calcium hafnium oxide (CaHf2O5) [P-1], Cu on the Ca site | ML-DD-RSH-CAM (remark: further charges may be stable) | (0/-) CTL above the VBM 4.24 eV
K2SrSnTe4 [P21212], Sn on Sr's site | ML-r²SCAN with HSE06 band edges (remark: further charges may be stable) | (0/-) CTL above the VBM 1.58 eV
AlCdSiO4F [C2/c], Ni on the Al site | ML-DD-RSH-CAM (remark: further charges may be stable) | (0/-) CTL above the VBM 2.11 eV
Zn2InPN4 [Pmn21], N vacancy | ML-r²SCAN with HSE06 band edges (remark: further charges may be stable) | (0/-) CTL above the VBM 2.56 eV
CuY3GeS7 [P6_3], Al on the Ge site | ML-r²SCAN with HSE06 band edges (remark: further charges may be stable) | (0/-) CTL above the VBM 0.30 eV
BaGeP2O8 [P-1], O interstitial | ML-r²SCAN with HSE06 band edges (remark: further charges may be stable) | (0/-) CTL above the VBM 3.17 eV
Sc2Ti2In2HgO11 [P212121], Mn on Sc's site | ML-r²SCAN with HSE06 band edges (remark: further charges may be stable) | (0/-) CTL above the VBM 2.52 eV
strontium zirconate [I4/mcm], C on the O site | ML-r²SCAN with HSE06 band edges (remark: further charges may be stable) | (0/-) CTL above the VBM 3.01 eV
zinc tantalum oxide (Zn2Ta2O7) [C2/c], Rh on the Ta site | ML-hybrid DFT (HSE06) (remark: further charges may be stable) | (0/-) CTL above the VBM 1.61 eV
scandium hafnium nitride (ScHf6N9) [C2/m], N vacancy | ML-DD-RSH-CAM (remark: further charges may be stable) | (0/-) CTL above the VBM 2.39 eV
RaBa3H4O6 [Cmm2], O interstitial | ML-r²SCAN with HSE06 band edges (remark: further charges may be stable) | (0/-) CTL above the VBM 1.96 eV
NiAgSbS3 [P2_12_12_1], N on the S site | ML-r²SCAN with HSE06 band edges (remark: further charges may be stable) | (0/-) CTL above the VBM 0.34 eV
ordered W0.5Mo0.5Se2 [Cmm2], Pt on the W site | ML-r²SCAN+rVV10 with HSE06 band edges (remark: further charges may be stable) | (0/-) CTL above the VBM 0.72 eV
ordered CdTe0.75S0.25 [R3m], S vacancy | ML-r²SCAN+rVV10 with HSE06 band edges (remark: further charges may be stable) | (0/-) CTL above the VBM 1.11 eV
bismuth vanadate [Cc], Si on the vanadium site | ML-DD-RSH-CAM (remark: further charges may be stable) | (0/-) CTL above the VBM 1.12 eV
potassium thallium fluoride (K3TlF4) [Amm2], F-on-K antisite | ML-hybrid DFT (HSE06) (remark: further charges may be stable) | (0/-) CTL above the VBM 1.60 eV
disilicon dinitride oxide [Cmc2_1], Al on the Si site | ML-r²SCAN with HSE06 band edges (remark: further charges may be stable) | (0/-) CTL above the VBM 1.28 eV
Cd2TeS [I-42d], Te on Cd's site | ML-r²SCAN+rVV10 with HSE06 band edges (remark: further charges may be stable) | (0/-) CTL above the VBM 1.50 eV
ordered In1.5Al0.5O3 [R-3], Mg on the In site | ML-r²SCAN with HSE06 band edges (remark: further charges may be stable) | (0/-) CTL above the VBM 1.08 eV
ordered In0.5Al0.5Sb [I-42d], Cu on the Al site | ML-hybrid DFT (HSE06) (remark: further charges may be stable) | (0/-) CTL above the VBM 0.07 eV
In2GeS [I-42d], Ge on S's site | ML-DD-RSH-CAM (remark: further charges may be stable) | (0/-) CTL above the VBM 0.43 eV
silica [P3_221], C on the O site | ML-PBE0 (remark: further charges may be stable) | (0/-) CTL above the VBM 5.78 eV
vanadium oxide (V2O2) [P6_3/mmc], vanadium vacancy | ML-hybrid DFT (HSE06) (remark: further charges may be stable) | (0/-) CTL above the VBM 1.14 eV
chalcopyrite SnBeP2, P vacancy | ML-r²SCAN with HSE06 band edges (remark: further charges may be stable) | (0/-) CTL above the VBM 1.11 eV
indium phosphide [F-43m], Mg on the In site | ML-DD-RSH-CAM (remark: further charges may be stable) | (0/-) CTL above the VBM 0.02 eV
Sn2Zn2As3P [C2], O on the P site | ML-r²SCAN+rVV10 with HSE06 band edges (remark: further charges may be stable) | (0/-) CTL above the VBM 0.58 eV
cesium gold bromide (CsAu2Br7) [P2_1/c], Br vacancy | ML-r²SCAN with HSE06 band edges (remark: further charges may be stable) | (0/-) CTL above the VBM 1.65 eV
BaBi2B4O10 [P21/c], La on Ba's site | ML-r²SCAN with HSE06 band edges (remark: further charges may be stable) | (0/-) CTL above the VBM 4.00 eV
germanium nitride [Fd-3m], N-on-Ge antisite | ML-r²SCAN with HSE06 band edges (remark: further charges may be stable) | (0/-) CTL above the VBM 2.18 eV
chalcopyrite lithium gallium selenide, Se-on-Ga antisite | ML-hybrid DFT (HSE06) (remark: further charges may be stable) | (0/-) CTL above the VBM 1.57 eV
CaIn2S4 [Fddd], In on Ca's site | ML-hybrid DFT (HSE06) (remark: further charges may be stable) | (0/-) CTL above the VBM 1.69 eV
Al2Co2Te3Se [C2], Co vacancy | ML-hybrid DFT (HSE06) (remark: further charges may be stable) | (0/-) CTL above the VBM 0.61 eV